Estimated by a model fitted to DFT

surrogate r2SCAN+rVV10 gives Mo<sub>2</sub>C (010)/SrCaSn (100) (remark: this method failed a lab check: work of separation) a work of separation per unit area of 1.98 J m-2.
surrogate r2SCAN+rVV10 predicts that NbRu (101)/TlBiTe<sub>2</sub> (0001) (remark: this method failed a lab check: work of separation) has a work of separation per unit area of 1.75 J m-2.
surrogate r2SCAN+rVV10 predicts that Cmcm YGe(001) on I-4 Ti3Ge(110) has a work of separation per unit area of 2.14 J m-2.
surrogate r2SCAN+rVV10 gives CuMnAs (001)/Li (100) a work of separation per unit area of 2.06 J m-2.
surrogate r2SCAN+rVV10 predicts that Ti<sub>2</sub>O (01-11)/Pt<sub>3</sub>Si (11-1) has a work of separation per unit area of 4.03 J m-2.
surrogate r2SCAN+rVV10 gives the GeO<sub>2</sub> (101) (rutile structure)/Hf (0001) interface (remark: this method failed a lab check: a work of adhesion's change between two substrates) an interface separation energy of 6.54 J m-2.
surrogate r2SCAN+rVV10 predicts that HfMo<sub>2</sub> (111)/Ge (111) (remark: this method failed a lab check: work of separation) has a work of separation per unit area of 3.35 J m-2.
surrogate r2SCAN+rVV10 predicts that Zr<sub>3</sub>Te (101)/PdTe (10-10) has a work of separation per unit area of 2.45 J m-2.
surrogate r2SCAN+rVV10 gives I4/mcm Ta2Ni(110) on Pm-3m ScAl3(111) a work of separation per unit area of 4.47 J m-2.
surrogate r2SCAN+rVV10 gives rhombohedral CuAlO<sub>2</sub> (01-12)/Ag<sub>3</sub>PO<sub>4</sub> (110) a work of separation per unit area of 1.08 J m-2.
surrogate r2SCAN+rVV10 predicts that ZrB<sub>12</sub> (100)/Cr<sub>5</sub>B<sub>3</sub> (001) has a work of separation per unit area of 6.19 J m-2.
surrogate r2SCAN+rVV10 gives tetragonal YSi<sub>2</sub> (001)/CaGeN<sub>2</sub> (001) (remark: this method failed a lab check: work of separation) a work of separation per unit area of 2.06 J m-2.
surrogate r2SCAN+rVV10 gives Ta<sub>2</sub>AlC (0001)/In (101) a work of separation per unit area of 3.28 J m-2.
surrogate r2SCAN+rVV10 predicts that the CaSnO<sub>3</sub> (001) (orthorhombic perovskite type)/Sr (001) interface (remark: this method failed a lab check: a work of adhesion's change between two substrates) has an interface separation energy of 2.34 J m-2.
surrogate r2SCAN+rVV10 gives the V-terminated V<sub>3</sub>Si (001) (A15 type)/Al<sub>3</sub>Sc (111) interface (remark: this method has passed no lab check, and failed one on pairs that react) an interface separation energy of 3.26 J m-2.
surrogate r2SCAN+rVV10 gives NdOBr (001)/Ag<sub>2</sub>ZnSnS<sub>4</sub> (001) a work of separation per unit area of 0.36 J m-2.
surrogate r2SCAN+rVV10 gives the C-terminated Ti<sub>3</sub>AlC (001) (antiperovskite type)/Cr (110) interface (remark: this method has passed no lab check, and failed one on pairs that react) an interface separation energy of 3.64 J m-2.
surrogate r2SCAN+rVV10 gives Ru (10-11)/Hf<sub>5</sub>Si<sub>3</sub> (10-10) a work of separation per unit area of 5.29 J m-2.
surrogate r2SCAN+rVV10 predicts that ThRh<sub>3</sub> (100)/VB<sub>2</sub> (10-11) has a work of separation per unit area of 4.44 J m-2.
surrogate r2SCAN+rVV10 predicts that Os(0001) on LaAlO3(10−14) (rhombohedral perovskite structure) (remark: this method failed a lab check: a work of adhesion's change between two substrates) has an interface separation energy of 1.54 J m-2.
surrogate r2SCAN+rVV10 predicts that PtSi (100)/cubic GeTe (100) (remark: this method failed a lab check: work of separation) has a work of separation per unit area of 1.34 J m-2.
surrogate r2SCAN+rVV10 predicts that Pt<sub>2</sub>Ge (10-11)/SiC<sub>2</sub>N<sub>4</sub> (100) (remark: this method failed a lab check: work of separation) has a work of separation per unit area of 0.91 J m-2.
surrogate r2SCAN+rVV10 predicts that A15 W (100)/V<sub>3</sub>Sb (100) has a work of separation per unit area of 5.98 J m-2.
surrogate r2SCAN+rVV10 predicts that MgSiAs<sub>2</sub> (001)/NbRuSb (100) has a work of separation per unit area of 2.3 J m-2.
surrogate r2SCAN+rVV10 predicts that Bi (01-12)/Si (110) (remark: this method failed a lab check: work of separation) has a work of separation per unit area of 1.49 J m-2.
surrogate r2SCAN+rVV10 predicts that Pd<sub>2</sub>Si (10-10)/MgPd (110) has a work of separation per unit area of 2.76 J m-2.
surrogate r2SCAN+rVV10 gives Co<sub>2</sub>MnSi (111)/ThIr<sub>5</sub> (0001) a work of separation per unit area of 4.93 J m-2.
surrogate r2SCAN+rVV10 predicts that P-4m2 HgCdTe2(100) [zincblende (110)] on I-42d AgInSe2(101) has a work of separation per unit area of 0.53 J m-2.
surrogate r2SCAN+rVV10 predicts that Nb<sub>3</sub>Al<sub>2</sub>C (100)/InTe (100) has a work of separation per unit area of 1.83 J m-2.
surrogate r2SCAN+rVV10 gives Sr(001) on Al2O3(01−12) (corundum structure) (remark: this method failed a lab check: a work of adhesion's change between two substrates) an interface separation energy of 0.87 J m-2.
surrogate r2SCAN+rVV10 predicts that PdSi (011)/SrZnO<sub>2</sub> (001) (remark: this method failed a lab check: work of separation) has a work of separation per unit area of 1.76 J m-2.
surrogate r2SCAN+rVV10 gives LiBr (100)/NiO (100) a work of separation per unit area of 0.5 J m-2.